Machine-learning estimates, not calculations

We ran estimated HSE06 on a complex of magnesium in place of one zinc atom and the sulfur vacancy in cubic ZnS and found that its stabilization energy of the pair in Mg_Zn(0) + v_S(+2) → Mg_Zn–v_S(+2) is 0.07 eV.

We ran ML-estimated HSE06 on the nearest-neighbour pair of Na at a site normally held by In and a single Cl atom replacing O in c-In2O3 and found that its energy lowering upon pairing, Cl_O(+1) + Na_In(0) → Cl_O–Na_In(+1) is 0.87 eV.

When substitutional Ba on the B site and Y substituting for B on neighbouring sites in cubic BN is calculated with surrogate HSE06, the binding energy associated with Ba_B(0) + Y_B(0) → Ba_B–Y_B(0) is 0.95 eV.

We ran ML-estimated HSE06 on the Si_Ga-Na_i pair in zinc-blende GaAs (F-43m) and found that its energy lowering upon pairing, Si_Ga(+1) + Na_i(+1) → Si_Ga–Na_i(+2) is -0.37 eV.

When aluminum on the scandium site next to strontium at a scandium site in bixbyite Sc2O3 is calculated with surrogate HSE06, the binding energy (positive if they attract) (Al_Sc(0) + Sr_Sc(+1) → Al_Sc–Sr_Sc(+1)) is 1.01 eV.

We ran ML-predicted HSE06 on interstitial Fe next to interstitial Mn in Si-I and found that its binding energy evaluated at mid-gap is 0.46 eV.

We ran surrogate HSE06 on the nearest-neighbour configuration of substitutional P on the Si site and Fe at an interstitial site in α-quartz SiO2 (P3221) and found that its binding energy (positive if they attract) (Fermi level at mid-gap) is -0.14 eV.

We ran ML-HSE06 on a complex of an I atom occupying an O site and N in place of one O atom in θ-Al2O3 and found that its association energy for I_O(+1) + N_O(0) → I_O–N_O(+1) is 0.43 eV.

We ran ML-estimated HSE06 on the nearest-neighbour configuration of the Mn_Al substitutional defect and the O vacancy in rhombohedral LaAlO3 (R-3c) and found that its binding energy of the -1 complex is 0.51 eV.

When a nearest-neighbor pair of a Cu_i interstitial and substitutional Ta on the Hf sublattice in monoclinic HfO2 (P21/c) is calculated with ML-predicted HSE06, the binding energy (positive if they attract) (Ta_Hf(0) + Cu_i(+1) → Ta_Hf–Cu_i(+1)) is 0.34 eV.

We ran ML-estimated HSE06 on a complex of an Al atom occupying a Ge site and Mo replacing a Ge atom in rutile GeO2 and found that its charge-conserving binding energy for Al_Ge(-1) + Mo_Ge(+2) → Al_Ge–Mo_Ge(+1) is 0.95 eV.

When the 1NN complex of the Ni_In substitutional defect with the Be_i defect in zinc-blende InP (F-43m) is calculated with ML-estimated HSE06, the binding energy for all-neutral constituents is 2.1 eV.